# Learned estimates of DFT results for known or invented materials

1. hexagonal Zr(10-10)/rhombohedral BaTiF₆(11-20) junction: ML-r2SCAN+rVV10 (remark: this method failed a lab check) separation work 1.26 J m⁻²